| Compound | Symmetry | System | Method | Remark | Result |
|---|---|---|---|---|---|
| Ti5Se4(100) grown on AuSn4(001) | - | - | ML-r2SCAN+rVV10 | this method failed a lab check | work of separation 0.69 J/m² |
| Mn3FeP2 (manganese iron phosphide) | Pmc21 | Mn vacancy (V_Mn) diffusion, path: the easiest | ML-r2SCAN on a learned potential's paths | - | migration barrier 1.25 eV |
| Fr2Mo2O7 (francium molybdenum oxide) | P-1 | (1 2 -2) surface plane | ML-r2SCAN meta-GGA | - | ionization energy 6.66 eV |
| amorphous germanium-arsenic-tellurium (51 at.% Ge, 20 at.% As and 29 at.% Te) | - | - | ML-r2SCAN+rVV10 | a learned potential made the glass | Young's modulus 39.0 GPa |
| intermetallic Ba6Pd5(0 1 1) surface | Immm | - | ML-r2SCAN meta-GGA | - | work function 2.17 eV |
| Nd2O2(O2) | C2/m | - | ML-r2SCAN meta-GGA | 4f levels left out | predicted band gap 4.07 eV |
| Na3Pr3SiSb2S11 | Cm | - | ML-r2SCAN+rVV10 | - | formation energy -1.47 eV per atom |
| La2AsSe(0001) surface | P63/mmc | - | ML-r2SCAN meta-GGA | - | work function 3.96 eV |